Values estimated by a neural network (not simulated directly):

Crystal, Functional, Remark, Interfacial cleavage energy [J/m²]
Ta(110) deposited on orthorhombic perovskite-type LaGaO3(010), ML-r2SCAN+rVV10, this method failed a lab check, 3.37